Machine-learning estimates, not calculations

rhombohedral LaAlO3, Cr hopping between interstitial positions, q = +1
functional: estimated r²SCAN
migration barrier: 1.81 eV

SiO2 (P3221), Br migration by the interstitial mechanism, α-quartz, charge -1
functional: ML-r²SCAN
migration barrier: 0.22 eV